Within ML-RPBE, MgB₂C₂ (001) (space group Pbcm) is found to have an adsorption energy of C by RPBE of 3.8 eV.

Within ML-RPBE, AgMg₂AlTe₄ (101) (space group I4̄2m) is found to have an adsorption energy of H by RPBE of 1.0 eV.

TiIrZn₂ (111) (space group P2₁/m) was studied in ML-RPBE, where its adsorption energy of H by RPBE equals -0.4 eV.

The (20-1) surface of K3Ti4Fe3Ge2O18 (space group C2/m) was studied in ML-RPBE, where its adsorption energy of S by RPBE equals 0.8 eV.

V₅W(PO₄)₆ (001) (space group P1) was studied in ML-RPBE, where its adsorption energy of H by RPBE equals -0.4 eV.

Within ML-BEEF-vdW, on RPBE's structures, IrCu (001) (space group P4/nmm) is found to have an adsorption energy of CO by BEEF-vdW of -0.9 eV.

Within an ML model of the study of adsorption in HSE06+D4 (starting from r2SCAN's structures), AgSeS (112̄0) (space group R3m) is found to have an adsorption energy of NH3 by HSE06+D4 of -0.8 eV.

Within an ML model of the study of adsorption in HSE06+D4 (starting from r2SCAN's structures), Hf₃TiC₄ (101) (space group C2/m) is found to have an adsorption energy of H by HSE06+D4 of -0.8 eV.

Within ML-RPBE, PtO₄ (321) (space group Im3̄m) is found to have an adsorption energy of OH by RPBE of 1.4 eV.

Within ML-RPBE, the (312) surface of PaRhAl5 (space group P4/mmm) is found to have an adsorption energy of CO by RPBE of -1.4 eV.

LiTi₂Si₂ (010) (space group Immm) was studied in an ML model of the study of adsorption in HSE06 (starting from r2SCAN+rVV10's structures), where its adsorption energy of S by HSE06 equals -2.7 eV.

The (103) surface of ScNi2In2 (space group I4/mmm) was studied in ML-RPBE, where its adsorption energy of S by RPBE equals -2.0 eV.

The (331) surface of Ca6GeO8 (space group Fm-3m) was studied in an ML model of the study of adsorption in HSE06+D4 (starting from r2SCAN's structures), where its adsorption energy of CO by HSE06+D4 equals -1.3 eV.

Within ML-r2SCAN, the (211) surface of C3Sb5As (space group P-1) is found to have an adsorption energy of O by r2SCAN of 0.2 eV.

Na₄RuIr₃Pt₄ (001) (space group P4̄m2) was studied in ML-r2SCAN, where its adsorption energy of H by r2SCAN equals -0.4 eV.

Within ML-RPBE, Y₆Ir₃In (201̄) (space group P2₁/m) is found to have an adsorption energy of O by RPBE of -2.6 eV.

TbPdRh (210) (space group Pnma) was studied in an ML model of the study of adsorption in HSE06 (starting from r2SCAN+rVV10's structures), where its adsorption energy of CO by HSE06 equals -2.2 eV.

Within ML-RPBE, Fe₁₁Ru₄Al₉ (010) (space group Cmmm) is found to have an adsorption energy of OH by RPBE of -0.5 eV.

Within ML-RPBE, the (0001) surface of SrAgGe (space group P-6m2) is found to have an adsorption energy of OH by RPBE of -1.7 eV.

Within ML-RPBE, BiNi₂Se₂ (101̄1) (space group P6₃/mmc) is found to have an adsorption energy of Cl by RPBE of -0.2 eV.

Within an ML model of the study of adsorption in HSE06 (starting from r2SCAN+rVV10's structures), Cs₂GeTe₃ (021) (space group Cmc2₁) is found to have an adsorption energy of H by HSE06 of 0.6 eV.

Within an ML model of the study of adsorption in HSE06 (starting from r2SCAN's structures), LiMg₄As₂P (001) (space group P4/mmm) is found to have an adsorption energy of OH by HSE06 of 0.4 eV.

Within ML-r2SCAN, PrScP₃ (100) (space group P4₂/mcm) is found to have an adsorption energy of H2O by r2SCAN of -0.9 eV.

Within ML-RPBE, Sc₁₂Ga₁₂Pd₉Rh₂ (110) (space group P4/mmm) is found to have an adsorption energy of H by RPBE of -0.7 eV.

LiNbZn₆ (311) (space group Fm3̄m) was studied in an ML model of the study of adsorption in HSE06+D4 (starting from r2SCAN's structures), where its adsorption energy of OH by HSE06+D4 equals -1.7 eV.

Within an ML model of the study of adsorption in HSE06 (starting from r2SCAN's structures), LiYVWO₆ (010) (space group Pc) is found to have an adsorption energy of OH by HSE06 of -1.4 eV.

Within an ML model of the study of adsorption in HSE06+D4 (starting from r2SCAN+rVV10's structures), Ti₂Ni₂Pd (201) (space group P4/mbm) is found to have an adsorption energy of O by HSE06+D4 of -2.2 eV.

ScAg₂Zn (112̄) (space group Cm) was studied in an ML model of the study of adsorption in HSE06+D4 (starting from r2SCAN's structures), where its adsorption energy of CO by HSE06+D4 equals -1.7 eV.

Within ML-RPBE, NiSi₃ (111) (space group Cmcm) is found to have an adsorption energy of O by RPBE of -0.8 eV.

Within ML-RPBE, Tc₄N (010) (space group C2/m) is found to have an adsorption energy of O by RPBE of -0.9 eV.

Within an ML model of the study of adsorption in HSE06+D4 (starting from r2SCAN's structures), Li₄Mg (0001) (space group R3̄m) is found to have an adsorption energy of H by HSE06+D4 of -0.7 eV.

Within an ML model of the study of adsorption in HSE06 (starting from r2SCAN's structures), Mg₂Ru₃Ga (0001) (space group R3̄m) is found to have an adsorption energy of OH by HSE06 of -0.7 eV.